# Output of a DFT surrogate for real and hypothetical materials (not calculations)

formula  theory  remark  result
amorphous Hf52Ba23Si13B12 oxide  ML-DFT-r2SCAN  a learned potential made the glass  static relative permittivity ε_r 13.2
P4/n SrBr2(001) on Fm-3m MgO(100)  ML-r²SCAN+rVV10  this method failed a lab check  separation work 0.32 J/m²